Rough figures, taken from calculations and perturbed at random

TiO2 (titanium dioxide) (I4_1/amd, No. 141), migration of the Sc_Ti–Vac_Ti pair, anatase, q = -5 / approximate r2SCAN (remark: The guest and the vacancy have formal charges of one sign, so they may repel, and be kept together only by the definition) / migration barrier (within the (1 0 -1) plane): 2.21 eV
Y3Al5O12 (Ia-3d), B migration by the interstitial mechanism, garnet, charge +3 / approximate r2SCAN / migration barrier (in all three dimensions): 1.07 eV
GeO2 (P42/mnm), F migration by the vacancy mechanism, rutile, on O's site, paired with a vacancy of O, charge +3 / approximate r2SCAN (remark: The guest and the vacancy have formal charges of one sign, so they may repel, and be kept together only by the definition) / migration barrier (along [0 0 1]): 1.72 eV
BAs (F-43m), Ti migration by the interstitial mechanism, zinc-blende, charge +1, unpaired electrons: 3 / approximate r2SCAN (remark: If the spin changes on the way, to 1 unpaired electrons, the barrier in r2SCAN could be as low as 2.75 eV; If the spin changes on the way, to 1 unpaired electrons, the barrier in HSE06 could be as low as 2.76 eV) / migration barrier (in all three dimensions): 3.48 eV